# A fitted model's guesses (not simulated directly)

| Compound | Space group | System | Method | Remark | Result |
|---|---|---|---|---|---|
| Tb₃MgCd₂ | Cmmm | - | ML-r2SCAN meta-GGA | - | resistivity ρ at 300 K 66 micro-ohm cm |
| La | P6₃/mmc | dilute Al solute | ML-r2SCAN meta-GGA | - | solution energy referenced to the solute's elemental chemical potential -0.7 eV |
| Ta₂AlC on a GaAs(110) substrate | - | - | ML-r2SCAN meta-GGA | - | interfacial energy 0.7 J/m2 |
| Fe₄Co | Cm | - | ML-r2SCAN, quasi-harmonic to first order | - | average linear CTE at 300 K (r2SCAN) 10 10⁻⁶/K |
| La₂SnCoO₆ | R3̄ | temp. 300 K | ML-r2SCAN+U | - | monoisotopic lattice thermal conductivity 2.3 W/m·K |
| SrNb₂O₄ | Pbcm | - | ML-r2SCAN, quasi-harmonic to first order | - | average linear CTE at 300 K (r2SCAN) 6 10⁻⁶/K |
| Ca on an AlGaN₂(101̄0) substrate | - | - | ML-r2SCAN meta-GGA | - | interfacial energy -0.3 J/m2 |
| AlP/Al0.1875Ga0.8125As0.75Sb0.25 on GaAs(001) | - | - | ML-HSE06 + SOC | this method failed a lab check | electron barrier from the first layer into the second layer 0.6 eV |
| ordered BaAs₀.₅P₀.₅ | Cm | P(As) | ML-r2SCAN+rVV10 with HSE06 band edges | further charges may be stable | ε(0/+1) − Ev 0.1 eV |
| TiZn₂ on a SiGe(110) substrate | - | - | ML-r2SCAN meta-GGA | - | interfacial energy 0.6 J/m2 |
| β-AlIn₀.₅Ga₀.₅O₃/β-(Al₀.₂₅Ga₀.₇₅)₂O₃ heterostructure on β-In₀.₂₅Ga₁.₇₅O₃(010) | - | - | an ML model of a dielectric-dependent hybrid + SOC | this method failed a lab check | hole barrier from the first layer into the second layer -0.2 eV |
| Y₂PtSe₄ | P2₁/c | temp. 300 K | ML-r2SCAN+rVV10 | - | monoisotopic lattice thermal conductivity 1.2 W/m·K |
| KTaO₃/La₀.₅Bi₀.₅GaO₃ heterostructure on LSAT(001) | - | - | an ML model of a dielectric-dependent hybrid + SOC | this method failed a lab check | electron barrier from the first layer into the second layer 1.2 eV |
| Na4YIn4P9H22 | C2221 | - | ML-r2SCAN meta-GGA | - | optical permittivity ε_opt 4.3 |
| Ag₂CdSe₂ | P2₁/c | - | ML-r2SCAN+rVV10 | - | average lattice thermal conductivity κL at 300 K without isotope scattering (Boltzmann transport equation, r2SCAN) 0.4 W/m·K |
| Sb(0001)–ML WSe₂ interface | - | - | ML-r2SCAN+rVV10 | - | work of adhesion W_adh for rigid separation 0.3 J/m2 |
| MoNbPdAs₃C₃Bi | R3 | (011̄5) surface | ML-r2SCAN meta-GGA | - | surface energy γ 1.0 J/m2 |
| Cu(001) on Ti-terminated Ti₂AlC(0001) | - | - | ML-r2SCAN+rVV10 | this method failed a lab check | work of interfacial separation per unit area 4.3 J/m2 |
| CaAl₂Te₃O | P1 | - | ML-r2SCAN and r2SCAN+rVV10 | - | static dielectric constant ε0 11 |
| K2BaPa2O7 | I4/mmm | interstitial O, in the growth that favours it most | ML-r2SCAN with HSE06 band edges | further charges may be stable | formation energy with the Fermi level at midgap 0.7 eV |
| Tl(BF4)F2 | C2/m | - | ML-HSE06 hybrid DFT | - | estimated Eg 4.7 eV |
| a-Sc₀.₈₁B₀.₁₂Ge₀.₀₇O₁.₅₃₅ | - | - | ML-r2SCAN with HSE06's shift | a learned potential made the glass; this method failed a lab check | estimated optical band gap Eg from the Tauc plot 5.5 eV |
| LaLuO₃/BaZrO₃ heterostructure on Ba₀.₅Ca₀.₅ZrO₃(001) | - | - | an ML model of a dielectric-dependent hybrid + SOC | this method failed a lab check | hole barrier from the first layer into the second layer 0.7 eV |
| CaSb₂O₄ | P4₂/mbc | (110) surface | ML-r2SCAN+U | - | VBM depth below vacuum 6.0 eV |
| Ti6CP2 | C2/m | (100) surface | ML-r2SCAN meta-GGA | - | WF 3.9 eV |
| Li₂AgSiO₄ | Pc | - | ML-r2SCAN meta-GGA | - | estimated Eg 0.6 eV |
| C₁₃H₁₁NO₃S | P1̄ | - | ML-r2SCAN+rVV10 | - | estimated Eg 2.9 eV |
| Li₃Ir₂Bi₆ | P6/mmm | - | ML-r2SCAN meta-GGA | - | formation enthalpy -0.1 eV per atom |
| rhombohedral Ba₃As₂O₈(0001)/hexagonal Mg(0001) | - | - | ML-r2SCAN+rVV10 | this method failed a lab check | interface separation energy 0.4 J/m2 |
| a-Mg₀.₅₉Ti₀.₁₉Si₀.₁₃Ta₀.₀₉O₁.₄₅₅ | - | - | ML-r2SCAN with HSE06's shift | a learned potential made the glass; this method failed a lab check | estimated optical band gap Eg from the Tauc plot 4.6 eV |
| BiAlY4 | I41md | neutral Y vacancy, Y-rich | ML-r2SCAN meta-GGA | - | formation energy E_f 1.2 eV |
| Ba2Ca3O5 | C2/m | - | ML-HSE06 hybrid DFT | - | estimated Eg 3.9 eV |